Surrogate-model predictions

| compound | functional | remark | result |
|---|---|---|---|
| Bi2S3(100) on MoO3(100) | surrogate r2SCAN+rVV10 | - | work of separation per unit area 0.2 J/m^2 |
| YIr2(111) on hexagonal GaN(0001)B | surrogate r2SCAN+rVV10 | this method failed a lab check: work of separation | work of separation per unit area 4.6 J/m^2 |
| interface between CoAl(110) and Ta2B(101) (CuAl2 structure) | surrogate r2SCAN+rVV10 | this method has passed no lab check, and failed one on pairs that react | interface separation energy 4.3 J/m^2 |
| interface between Li(110) and BeO(10−10) (wurtzite structure) | surrogate r2SCAN+rVV10 | this method failed a lab check: a work of adhesion's change between two substrates | interface separation energy 0.6 J/m^2 |
| Sr2In2O5(100) on Ba2In2O5(100) | surrogate r2SCAN+rVV10 | - | work of separation per unit area 4.5 J/m^2 |
| ZnSnF6(01-12) on Si3Ge(112) [diamond structure (110)] | surrogate r2SCAN+rVV10 | - | work of separation per unit area 0.9 J/m^2 |
| Tl2PtCl6(110) on rhombohedral BaTiO3(11-20) | surrogate r2SCAN+rVV10 | - | work of separation per unit area 0.4 J/m^2 |
| YbSi2(11-21) on Ni3C(10-14) | surrogate r2SCAN+rVV10 | - | work of separation per unit area 4.1 J/m^2 |
| tetragonal MoO2(100) on TeO3(01-12) | surrogate r2SCAN+rVV10 | this method failed a lab check: work of separation | work of separation per unit area 2.9 J/m^2 |
| interface between Cu(001) and TiAl-terminated Ti3AlN(111) (antiperovskite structure) | surrogate r2SCAN+rVV10 | this method has passed no lab check, and failed one on pairs that react | interface separation energy 4 J/m^2 |
| Pm-3n V3Si(110) on Fd-3m LaRh2(110) | surrogate r2SCAN+rVV10 | - | work of separation per unit area 4.7 J/m^2 |
| interface between CoAl(110) and BaWO4(101) (scheelite structure) | surrogate r2SCAN+rVV10 | this method failed a lab check: a work of adhesion's change between two substrates | interface separation energy 0.5 J/m^2 |